Estimated by a model fitted to DFT

{"formula": "hexagonal TaS2 (0001)/fcc Co (100)", "xc": "ML-estimated r²SCAN+rVV10", "work of separation [J m-2]": 1.96}
{"formula": "β-Mo2N (001)/tetragonal Bi2O2Se (112)", "xc": "ML-estimated r²SCAN+rVV10", "remark": "this method failed a lab check: work of separation", "work of separation [J m-2]": 1.8}
{"formula": "β-Mn-type Mo3Al2C (110)/hexagonal Pt2Ge (10-10)", "xc": "ML-estimated r²SCAN+rVV10", "work of separation [J m-2]": 4.17}
{"formula": "I4/mcm Ir3Si(110) on P4/nmm SnO(001)", "xc": "ML-estimated r²SCAN+rVV10", "remark": "this method failed a lab check: work of separation", "work of separation [J m-2]": 2.51}
{"formula": "cubic TmAu (111)/orthorhombic ZrPtGe (001)", "xc": "ML-estimated r²SCAN+rVV10", "work of separation [J m-2]": 3.05}
{"formula": "tetragonal Ti4O5 (001)/tetragonal SnO2 (110)", "xc": "ML-estimated r²SCAN+rVV10", "remark": "this method failed a lab check: work of separation", "work of separation [J m-2]": 2.35}
{"formula": "tetragonal PdHg (101)/cubic V3Sb (110)", "xc": "ML-estimated r²SCAN+rVV10", "work of separation [J m-2]": 3.41}
{"formula": "cubic ZrMo2 (100)/orthorhombic Gd3NbO7 (010)", "xc": "ML-estimated r²SCAN+rVV10", "remark": "this method failed a lab check: work of separation", "work of separation [J m-2]": 2.03}
{"formula": "β-Mg2Si (111)/orthorhombic Sc2Se3 (001)", "xc": "ML-estimated r²SCAN+rVV10", "work of separation [J m-2]": 0.65}
{"formula": "Im-3m Cr(100) on P3121 Te(10-10)", "xc": "ML-estimated r²SCAN+rVV10", "remark": "this method failed a lab check: work of separation", "work of separation [J m-2]": 2.2}
{"formula": "hexagonal Mg (0001)/orthorhombic BaGeO3 (001)", "xc": "ML-estimated r²SCAN+rVV10", "remark": "this method failed a lab check: work of separation", "work of separation [J m-2]": 0.67}
{"formula": "cubic PtP2 (100)/cubic Cu3NbS4 (100)", "xc": "ML-estimated r²SCAN+rVV10", "work of separation [J m-2]": 0.88}
{"formula": "I-42d CuAlTe2(001) on I4/mmm Ca4As2O(101)", "xc": "ML-estimated r²SCAN+rVV10", "work of separation [J m-2]": 0.67}
{"formula": "Pm-3m PdCu3(100) on P-6m2 WC(10-11)", "xc": "ML-estimated r²SCAN+rVV10", "work of separation [J m-2]": 3.77}
{"formula": "tetragonal MoO2 (001)/cubic CsPbF3 (100)", "xc": "ML-estimated r²SCAN+rVV10", "remark": "this method failed a lab check: work of separation", "work of separation [J m-2]": 1.27}
{"formula": "trigonal Ti2O (01-11)/cubic CuBr (110)", "xc": "ML-estimated r²SCAN+rVV10", "remark": "this method failed a lab check: work of separation", "work of separation [J m-2]": 1.72}
{"formula": "trigonal Ta2C (01-11)/cubic HfW2 (110)", "xc": "ML-estimated r²SCAN+rVV10", "work of separation [J m-2]": 4.43}
{"formula": "cubic TmMg (100)/orthorhombic FeP2 (010)", "xc": "ML-estimated r²SCAN+rVV10", "remark": "this method failed a lab check: work of separation", "work of separation [J m-2]": 3.3}
{"formula": "rhombohedral ZnPdF6 (01-12)/orthorhombic Si2N2O (110)", "xc": "ML-estimated r²SCAN+rVV10", "work of separation [J m-2]": 2.04}
{"formula": "NiAl (110) in contact with rock salt-structured NaCl (001)", "xc": "ML-estimated r²SCAN+rVV10", "remark": "this method failed a lab check: a work of adhesion's change between two substrates", "work of separation [J m-2]": 0.34}
{"formula": "hexagonal FeSn (10-10)/cubic TiW (100) [bcc (100)]", "xc": "ML-estimated r²SCAN+rVV10", "work of separation [J m-2]": 3.22}
{"formula": "cubic Mo3Ge (100)/orthorhombic GeS (100)", "xc": "ML-estimated r²SCAN+rVV10", "remark": "this method failed a lab check: work of separation", "work of separation [J m-2]": 2.25}
{"formula": "TiN (001) in contact with CrB-structured YSi (111)", "xc": "ML-estimated r²SCAN+rVV10", "remark": "this method has passed no lab check, and failed one on pairs that react", "work of separation [J m-2]": 1.24}
{"formula": "Na (110) in contact with rutile-structured SnO2 (100)", "xc": "ML-estimated r²SCAN+rVV10", "remark": "this method failed a lab check: a work of adhesion's change between two substrates", "work of separation [J m-2]": 1.56}
{"formula": "cubic MgAu (111)/hexagonal Co (0001)", "xc": "ML-estimated r²SCAN+rVV10", "work of separation [J m-2]": 2.72}
{"formula": "I4/mmm Sm2O2Te(101) on Pmn21 Ag3PSe4(010)", "xc": "ML-estimated r²SCAN+rVV10", "work of separation [J m-2]": 0.65}
{"formula": "R-3m Ba2PCl(01-12) on F-43m CuBr(111)A", "xc": "ML-estimated r²SCAN+rVV10", "work of separation [J m-2]": 0.49}
{"formula": "P4/nmm BaHBr(001) on Fm-3m KCl(110)", "xc": "ML-estimated r²SCAN+rVV10", "work of separation [J m-2]": 0.22}
{"formula": "tetragonal CuAl2 (110)/hexagonal Ta3AlC2 (0001)", "xc": "ML-estimated r²SCAN+rVV10", "work of separation [J m-2]": 3.99}
{"formula": "F-43m NiMnSb(110) on P4/mbm V3B2(110)", "xc": "ML-estimated r²SCAN+rVV10", "work of separation [J m-2]": 3.93}
{"formula": "AgMg(110) on VSi-ended V3Si(001) (A15 structure)", "xc": "ML-estimated r²SCAN+rVV10", "remark": "this method has passed no lab check, and failed one on pairs that react", "work of separation [J m-2]": 2.58}
{"formula": "Fddd RuGa2(001) on F-43m GaAs(111)B", "xc": "ML-estimated r²SCAN+rVV10", "work of separation [J m-2]": 1.67}